Surrogate-model predictions

According to ML-estimated r2SCAN+rVV10, a hcp Os(101̄0)/C49 ZrSi₂(010) junction has a work per unit area to separate the interface into two free surfaces of 4.83 J m⁻².